| crystal | space group | case | method | remark | result |
|---|---|---|---|---|---|
| YNiSb(110)/Y$_6$WO$_{12}$(10$\bar{1}$1) heterojunction | - | - | ML-r2SCAN+rVV10 with HSE06 band edges | - | E$_v$(YNiSb) - E$_v$(Y$_6$WO$_{12}$) 3.90 eV |
| BaGe$_3$O$_{10}$Sc$_2$ | P2$_1$/m, monoclinic | neutral vacant Ba site (Va$_{Ba}$), μ_Ba at the Ba-rich limit | ML-DFT (r2SCAN) | - | E$_{form}$ 11.25 eV |
| GeNdO$_6$Sb | P312, trigonal | (10$\bar{1}$2) facet | ML-DFT (r2SCAN) | 4f levels left out | IP 6.81 eV |
| La$_{29.1}$Ca$_{13.7}$O$_{57.3}$ glass | - | - | ML-DFT (r2SCAN) | a learned potential made the glass | static relative permittivity 22.3 |